Surrogate-model predictions

formula & case & functional & fixed-charge binding energy (q = 0) [eV] \\
\hline
monoclinic HfO2 & substitutional Ti on the Hf sublattice beside Na at a Hf site & estimated HSE06 & 0.48 \\